Surrogate-model predictions

3C-SiC, iodine–vacancy pair moving on the silicon sublattice, q = +1 / surrogate r²SCAN / migration barrier: 5.85 eV
cubic Sc2O3, nearest-neighbor N_O–Cu_i pair / ML-HSE / binding energy (positive if they attract) (between neutral defects): 3.86 eV